Estimates, from a fitted model

Columns: ML-estimated total thermal conductivity [W/(cm K)]; ML-estimated formation enthalpy [eV/atom]; ML-estimated indentation hardness [GPa]
Bi2Pd2OsS2O8 is 0.0226, -1.10, 4.3
La0.6Lu0.4As is 0.0211, -1.62, 4.4
CdGeN2 is 0.210, -0.13, 10
PtBr2 is 0.0378, -0.32, 1.0
Sr1.008Mg0.984Co0.005Mn0.0015Cu0.0015C2O6 is 0.0368, -2.41, 3.8
Al4Nd2O9 is 0.075, -3.60, 14
CsMgP is 0.0266, -0.80, 2.7
Ca3ScRhO6 is 0.0249, -2.96, 9
H2SrIrO3PF3 is 0.0131, -2.32, 3.1
Ca4YYb3O10 is 0.0275, -3.59, 8
orthorhombic SrY2Te4 [Pnma, orthorhombic] is 0.0127, -1.73, 1.9
CrAgTe4Mo2Pd3 is 0.0114, -0.30, 2.9
NaLi2I3 is 0.0077, -1.43, 0.29
Ga1.99Cu0.01S2.99 is 0.0299, -1.05, 4.7
Fe0.33CrSe1.7S0.3 is 0.0244, -0.65, 3.2
Cs2TcI6 is 0.0054, -0.95, 0.8
AlSnCu2 is 0.77, -0.10, 4.1
H4C2OF2 is 0.0205, -0.83, 1.1
CoCrSb [Pnma] is 0.0471, -0.12, 6.6
CsAgS is 0.0061, -0.83, 0.69
cubic Ca2.898Sr0.06Mn0.003Fe0.099Al1.94Si3O12 [Ia-3d, cubic] is 0.071, -3.40, 15
tetragonal Mn0.95Sn0.05O2 [P42/mnm, tetragonal] is 0.149, -1.83, 13
Al0.4Ge0.6 is 0.204, -0.05, 3.9
NaLaZr2O6 is 0.0240, -3.54, 9